Rough figures, taken from calculations and perturbed at random.

Checked the approximate r²SCAN migration barrier along [0 0 1] for platinum hopping between interstitial positions in β-trisilicon tetranitride (net charge 0) and got about 0.3 eV.
The approximate r2SCAN+rVV10 with HSE06 band edges functional places the valence-band edge of the film above that of the substrate for the CaZnF4(101) [I41/a]/WS2(0001) [P63/mmc] heterojunction at about -4.34 eV.
The approximate HSE06 value of the (−1/−2) defect level above the top of the valence band for the complex formed by boron substituting for carbon and a carbon-site vacancy in 4H-carborundum (#186) (remark: at or just beyond a band edge in HSE06) is 2.9 eV.
If you need the n-type Schottky barrier for a ScH2 contact on GaN(0001) (remark: this method failed its lab check), approximate r2SCAN with HSE06 band edges gives 0.87 eV.
Method: approximate r²SCAN; property: E_bind (Al_{Si}′ + B_{Si}^{×} -> (Al_{Si}-B_{Si})′, > 0 is attractive); structure: the complex formed by aluminum substituting for silicon and boron substituting for silicon in beta-trisilicon tetranitride; value: about -0.33 eV.
